Bi(0001)/monolayer MoTe2 contact by ML-r2SCAN+rVV10 => W_ad (unrelaxed) 0.30 J/m2
PtTe/monolayer Bi2Se3 contact by ML-r2SCAN+rVV10 => W_ad (unrelaxed) 0.31 J/m2
Ga(010)/monolayer SnO contact by ML-r2SCAN+rVV10 => W_ad (unrelaxed) 0.96 J/m2
PdTe2/monolayer ZrNCl contact by ML-r2SCAN+rVV10 => W_ad (unrelaxed) 0.20 J/m2
Sn(101)/monolayer WSi2N4 contact by ML-r2SCAN+rVV10 => W_ad (unrelaxed) 0.29 J/m2
Hf(0001)/monolayer GaTe contact by ML-r2SCAN+rVV10 => W_ad (unrelaxed) 1.83 J/m2
IrO2(110)/monolayer PtSe2 contact by ML-r2SCAN+rVV10 => W_ad (unrelaxed) 0.77 J/m2
NiTe2/monolayer HfSe2 contact by ML-r2SCAN+rVV10 => W_ad (unrelaxed) 0.28 J/m2